Estimated by a model fitted to DFT

diamond cubic Si [No. 227], complex formed by an interstitial sodium atom and a sulfur substitutional | estimated DFT-HSE06 (remark: shallow levels aren't counted) | trap depth E_c − E_t (+1/+2) 1.05 eV